Machine-learning estimates, not calculations

Pm-3m MgAu(111) on P21/m ZrTe3(001)
functional: ML-estimated r2SCAN+rVV10
W_sep: 0.96 J/m²

La₂O₃ (0001) (P-3m1)/GeSb₂Te₄ (0001) (R-3m) stack
functional: ML-estimated r2SCAN+rVV10
W_sep: 0.28 J/m²

Re (0001)–O-terminated PtCoO₂ (0001) interface
functional: ML-estimated r2SCAN+rVV10
remark: this method has passed no lab check, and failed one on pairs that react
W_sep: 3.8 J/m²

Ag (100) (Fm-3m)/ZrH₂ (101) (I4/mmm) stack
functional: ML-estimated r2SCAN+rVV10
W_sep: 1.94 J/m²

Ni₃Sn₄ (001) (C2/m)/Ru (10-11) (P6₃/mmc) stack
functional: ML-estimated r2SCAN+rVV10
W_sep: 3.51 J/m²

Li (110)–ZnGa₂O₄ (001) interface
functional: ML-estimated r2SCAN+rVV10
remark: this method failed a lab check: a work of adhesion's change between two substrates
W_sep: 2.09 J/m²

TlInTe₂ (110) (I4/mcm)/Na₂HgO₂ (110) (I4/mmm) stack
functional: ML-estimated r2SCAN+rVV10
W_sep: 0.38 J/m²

NiS (11-20) (R3m)/TaN (10-11) (P-6m2) stack
functional: ML-estimated r2SCAN+rVV10
W_sep: 3.36 J/m²

MoO₂ (10-1) (P2₁/c)/YAg (110) (Pm-3m) stack
functional: ML-estimated r2SCAN+rVV10
W_sep: 2.72 J/m²

Pt₃Ge (112) (I4/mcm)/ZnAl₂O₄ (110) (Fd-3m) stack
functional: ML-estimated r2SCAN+rVV10
remark: this method failed a lab check: work of separation
W_sep: 1.46 J/m²

RuB₂ (001) (Pmmn)/Ti₂O (01-11) (P-3m1) stack
functional: ML-estimated r2SCAN+rVV10
W_sep: 4.22 J/m²

LaTe (100) (Fm-3m)/CaSc₂O₄ (001) (Pnma) stack
functional: ML-estimated r2SCAN+rVV10
remark: this method failed a lab check: work of separation
W_sep: 0.94 J/m²

Hf (0001) (P6₃/mmc)/MgAg (110) (Pm-3m) stack
functional: ML-estimated r2SCAN+rVV10
W_sep: 2.69 J/m²

SnO (001) (P4/nmm)/MgAs₄ (101) (P4₁2₁2) stack
functional: ML-estimated r2SCAN+rVV10
W_sep: 0.35 J/m²

HfIr₃ (100) (Pm-3m)/PtSe₂ (0001) (P-3m1) stack
functional: ML-estimated r2SCAN+rVV10
W_sep: 2.12 J/m²

Fm-3m Ac(100) on P63/mmc MgMoN2(10-12)
functional: ML-estimated r2SCAN+rVV10
remark: this method failed a lab check: work of separation
W_sep: 2.34 J/m²